ML-HSE06 gives Ag2HgThTi4O12 in Pmn21, orthorhombic an estimated band-gap energy of 2.89 eV.
ML-G0W0 with spin-orbit coupling gives Cs2SrCd2O4 in C2/m an estimated band-gap energy of 3.34 eV.